{"formula": "tetragonal SrZnAsF", "sg": "P4/nmm", "case": "vanadium at the strontium position", "xc": "ML-HSE", "remark": "further charges may be stable", "transition level above valence band (+1/0) [eV]": 0.2}
{"formula": "Zr2Rh on ZnO(000-1)", "xc": "ML-r2SCAN with HSE06 band edges", "remark": "this method failed a lab check", "electron barrier [eV]": -0.1}
{"formula": "orthorhombic CaTi2GeO6", "sg": "Amm2", "xc": "ML-DD-r2SCANH with spin-orbit coupling", "estimated band gap [eV]": 3.9}
{"formula": "triclinic Sr2Ge2O7", "sg": "P-1", "xc": "ML-r²SCAN", "mean electron effective mass [m_e]": 0.7}
{"formula": "orthorhombic Ba5SrIn6", "sg": "Immm", "xc": "ML-r²SCAN", "plasma frequency [eV]": 3.3}
{"formula": "ruthenium aluminide (110) deposited on palladium monosilicide (111)", "xc": "ML-r2SCAN+rVV10", "remark": "this method failed a lab check", "work of separation [J/m²]": 3.4}
{"formula": "B–Si–Y–O glass (15.3 at.% B, 13.1 at.% Si, 9 at.% Y and 62.6 at.% O)", "xc": "ML-r²SCAN", "remark": "a learned potential made the glass", "static dielectric constant": 7.0}
{"formula": "YAl3C3", "sg": "Pnma", "case": "interstitial Li", "xc": "ML-HSE", "remark": "further charges may be stable", "transition level above valence band (+1/0) [eV]": 0.7}